Rough figures, taken from calculations and perturbed at random.

When Cl on O's site next to interstitial F in monoclinic ZrO2 (P21/c) (remark: the host may rearrange around F_i(0); F_i can rearrange into a lower defect) is treated with approximate DFT-HSE06, the Eb (isolated defects minus complex) for neutral defects is 4.0 eV.
Applied to a defect pair of an As vacancy and a Sn dopant on an In site in CuAu-type InGaAs₂ (ordered alloy phase), approximate DFT-HSE06 gives the metastable ε(+/0) − Ev as about 0.04 eV.
We report the approximate r²SCAN with HSE06 band edges Schottky barrier to the conduction band for Tm on InAs(110) (remark: this method failed a lab check: a barrier's change between two contacts on one III–V crystal; this method failed a lab check: a barrier's change between two nitrides or other such compounds on Si or Ge; 4f levels left out) as about -0.69 eV.
Based on approximate DFT-HSE06, the metastable ε(2−/3−) − Ev for a defect pair of the F interstitial and a Sr dopant on a Hf site in monoclinic hafnium dioxide (remark: Sr_Hf–F_i can rearrange into a lower defect) is estimated at about 1.6 eV.
For reference, the approximate DFT-HSE06 Eb (isolated defects minus complex) for neutral defects for a defect pair of a Mg dopant on a Hf site and a La dopant on a Hf site in monoclinic hafnium dioxide (remark: the host may rearrange around La_Hf–Mg_Hf(0)) is 1.28 eV.
For Bi in Au at 750 K, we find the approximate DFT-r2SCAN GB segregation energy at the energetically preferred site to be about -0.76 eV.
For diffusion of interstitial Al in 3C-silicon carbide (F4̄3m, No. 216, triply positive), we find the approximate DFT-r2SCAN energy barrier for three-dimensional migration to be 2.6 eV.
Approximate r²SCAN with HSE06 band edges predicts the Schottky barrier to the valence band for Ta2Ni on InGaP2(001) (remark: this method failed its lab check) to be 0.75 eV.
Entry for Pnma Mg2SiO4(010) on R3m InGaZnO4(11-20): approximate r²SCAN+rVV10 with HSE06 band edges conduction band offset ΔEc (positive if lower in InGaZnO₄) = about 2.71 eV.
